RhPdPtCu in #47
functional: ML-r²SCAN
intensity reflection coefficient at 650 nm: 75.0 %

Mo5As4 in I4/m
functional: ML-r²SCAN
average acoustic velocity: 3.63 km/s

CuGe2Sb2 in #146
functional: ML-r²SCAN+rVV10
average acoustic velocity: 2.12 km/s

Rb3Sr2Li10Sc2TaO14 in #1
functional: ML-r²SCAN + SOC
linear spin-splitting coefficient for holes: 0.0811 eV Å

W3Nb2 in #166
functional: ML-r²SCAN
interband imaginary permittivity ε″ at 0.75 eV: 35.3

SnZrF6 in #148
functional: ML-r²SCAN shifted to the HSE06 gap
ordinary refractive index at 589 nm: 1.64

PdSb11 in #8
functional: ML-r²SCAN+rVV10
universal anisotropy index A^U: 1.79

BaSrGe3O8 in #2
functional: ML-r²SCAN
predicted ∂E_g/∂(ln V): -2.33 eV